{"compound": "ScRu on β-Ga2O3(010)", "method": "ML-r2SCAN with HSE06 band edges", "remark": "this method failed a lab check", "electron barrier [eV]": 0.04}
{"compound": "Cu3Au(111) deposited on scheelite-structured CaMoO4(001)", "method": "ML-r2SCAN+rVV10 with HSE06 band edges", "electron barrier [eV]": 0.68}
{"compound": "BaOs2O6", "space_group": "P42/mnm", "method": "ML-HSE06", "estimated band gap [eV]": 1.40}
{"compound": "MgZnAs2", "space_group": "P21/c", "system": "Zn on Mg's site, in the growth that favours it most", "method": "ML-r2SCAN+rVV10 with HSE06 band edges", "remark": "further charges may be stable", "formation energy with Fermi level in mid gap [eV]": 0.21}
{"compound": "Ta2Rh5Ga", "space_group": "Pbam", "method": "ML-r2SCAN", "bulk modulus [GPa]": 258}
{"compound": "K2Ag2SiTe4", "space_group": "Fmm2", "system": "(100) surface", "method": "ML-r2SCAN+rVV10", "surface energy [J/m²]": 0.31}
{"compound": "KIn(TeO3)2", "space_group": "Pnma", "method": "ML-r2SCAN", "mean electron effective mass [electron masses]": 1.41}
{"compound": "triclinic MgGaNO2F4", "space_group": "P1, #1", "method": "ML-r2SCAN", "hole mass [m_e]": 14.8}
{"compound": "amorphous Si81Co11La8 oxide", "method": "ML-HSE06", "remark": "a learned potential made the glass", "estimated gap with tail states [eV]": 5.29}
{"compound": "monoclinic NaCaBaH5", "space_group": "C2/c, #15", "method": "ML-HSE06", "estimated band gap [eV]": 3.74}
{"compound": "B6P(10-11)/Ge3N4(10-10)", "method": "ML-r2SCAN+rVV10 with HSE06 band edges", "valence offset (film less substrate) [eV]": 0.47}
{"compound": "ZrO2–Ir3Ta interface", "method": "ML-r2SCAN", "remark": "a learned potential made the glass", "unrelaxed work of separation [J/m²]": 2.73}
{"compound": "BaZrO3/Ba0.5Sr0.5ZrO3 on SrZr0.5Sn0.5O3(001)", "method": "an ML model of a dielectric-dependent hybrid+SOC", "remark": "this method failed a lab check", "electron barrier from the first layer into the second [eV]": 0.19}
{"compound": "Ba8AsN4", "space_group": "C2/m", "system": "(31-1) surface", "method": "ML-RPBE", "adsorption energy of H by RPBE [eV]": -0.77}
{"compound": "interface of Ge with GaPSb (Sb fraction 0.9375), pseudomorphic on InP(110)", "method": "ML-HSE06+SOC", "remark": "this method failed a lab check", "electron barrier from the first layer into the second [eV]": 0.65}
{"compound": "amorphous Ge16Si14Sb44S26 (at.%)", "method": "ML-r2SCAN+D3", "remark": "a learned potential made the glass", "formation energy [eV/atom]": -0.10}
{"compound": "tetragonal ordered Hg0.25Cd0.75Te", "space_group": "I-42m, #121", "system": "Au substituting for Cd", "method": "ML-r2SCAN+rVV10 with HSE06 band edges", "remark": "further charges may be stable", "transition level above valence band (+1/0) [eV]": 0.13}
{"compound": "monoclinic LuPO4", "space_group": "P2/c, #13", "system": "O-site vacancy", "method": "ML-HSE06", "remark": "further charges may be stable", "transition level above valence band (+1/0) [eV]": 2.65}
{"compound": "PtTe2(0001) on a tetragonal GeO2(110) substrate", "method": "ML-r2SCAN+rVV10 with HSE06 band edges", "remark": "this method failed a lab check", "electron barrier [eV]": 0.09}
{"compound": "tetragonal YIr3P", "space_group": "I4mm, #107", "method": "ML-r2SCAN", "plasma frequency [eV]": 3.67}
{"compound": "tetragonal Y2Ti2O5Se2", "space_group": "I4/mmm, #139", "method": "ML-r2SCAN", "electronic permittivity": 6.68}
{"compound": "monoclinic Ba7Hf6O19", "space_group": "C2/m, #12", "system": "(201) facet, from the bulk band edges", "method": "ML-HSE06", "ionization potential [eV]": 5.40}
{"compound": "orthorhombic Si3Sb2S3O15", "space_group": "Fddd, #70", "method": "ML-HSE06", "estimated band gap [eV]": 5.08}
{"compound": "CuTh2S5", "space_group": "C2/c", "method": "ML-r2SCAN", "estimated band gap [eV]": 1.42}
{"compound": "tetragonal K2ScSi4O10F", "space_group": "I4/m, #87", "method": "ML-r2SCAN", "electronic permittivity": 2.44}
{"compound": "Pt", "space_group": "R-3m", "system": "dilute Mn solute", "method": "ML-r2SCAN+rVV10", "heat of solution from its element [eV]": -1.96}
{"compound": "monoclinic C12H7LaN2O7", "space_group": "Cc, #9", "method": "ML-r2SCAN+rVV10", "hole mass [m_e]": 11.5}
{"compound": "tetragonal K4PuO5", "space_group": "I4, #79", "method": "ML-HSE06", "estimated band gap [eV]": 3.14}
{"compound": "MgIn2SnAs4", "space_group": "I-42m", "system": "interstitial C", "method": "an ML model of the study of a defect (r2SCAN+rVV10, against HSE06's band edges)", "remark": "further charges may be stable", "defect's formation energy in mid-gap, under the growth that favours it [eV]": 4.50}
{"compound": "amorphous B34Ti28Si27Ta11 oxide", "method": "ML-r2SCAN+rVV10", "remark": "a learned potential made the glass", "formation energy [eV/atom]": -2.90}
{"compound": "cubic ZrO2(111)/AlF3(0001), coincidence cell 2", "method": "ML-r2SCAN+rVV10 with HSE06 band edges", "valence offset (film less substrate) [eV]": 3.70}
{"compound": "monoclinic K2RuBr4F2", "space_group": "C2/m, #12", "method": "ML-HSE06", "estimated band gap [eV]": 1.99}